- MgAl2Te4Mo2 [Pm]: ML-r2SCAN+rVV10 ρλ product along the best axis 68 ×10⁻¹⁶ Ω m²